# A fitted model's guesses for real and hypothetical materials (not simulated directly)

| Compound | Space group | Case | Method | Remark | (0/−1) charge transition level above the VBM [eV] |
|---|---|---|---|---|---|
| orthorhombic Ac$_{3}$TaO$_{7}$ | Cmcm, #63 | W incorporated on the Ta sublattice | ML-r²SCAN with HSE06 band edges | further charges may be stable | 4.05 |
| rhombohedral SnGeSe$_{2}$ | R3m, #160 | interstitial H | ML-HSE06 | further charges may be stable | 0.03 |
| tetragonal MgHgS$_{2}$ | I$\bar{4}$2d, #122 | Hg-site vacancy | ML-r²SCAN+rVV10 with HSE06 band edges | further charges may be stable | 1.05 |
| orthorhombic BaYCuSe$_{3}$ | Cmcm, #63 | Mg incorporated on the Y sublattice | ML-r²SCAN+rVV10 with HSE06 band edges | further charges may be stable | 0.08 |
| monoclinic Ba$_{2}$Ac$_{2}$(In$_{2}$O$_{5}$)(InO$_{3}$)$_{2}$ | C2/c, #15 | K incorporated on the Ba sublattice | ML-r²SCAN with HSE06 band edges | further charges may be stable | 0.46 |
| orthorhombic MgSnAs$_{2}$ | Pmn2$_{1}$, #31 | Sn-on-As antisite defect | ML-HSE06 | further charges may be stable | 0.61 |
| cubic Zn$_{3}$BeTe$_{4}$ | P$\bar{4}$3m, #215 | Cu incorporated on the Zn sublattice | ML-HSE06 | further charges may be stable | 0.27 |
| monoclinic Ba$_{2}$B$_{2}$O$_{5}$ | P2$_{1}$/c, #14 | B-on-Ba antisite defect | ML-r²SCAN with HSE06 band edges | further charges may be stable | 4.50 |
| orthorhombic Rb$_{3}$NaTe$_{2}$ | Ibam, #72 | Na-on-Rb antisite defect | ML-r²SCAN with HSE06 band edges | further charges may be stable | 2.92 |
| CaMg3(CO3)4 | R32 | Li on Mg's site | ML-r²SCAN with HSE06 band edges | further charges may be stable | 1.90 |
| triclinic Sr$_{2}$CrN$_{3}$ | P$\bar{1}$, #2 | C incorporated on the N sublattice | ML-r²SCAN with HSE06 band edges | further charges may be stable | 1.30 |
| tetragonal NaMgP | P4/nmm, #129 | Na-site vacancy | ML-r²SCAN with HSE06 band edges | further charges may be stable | 0.09 |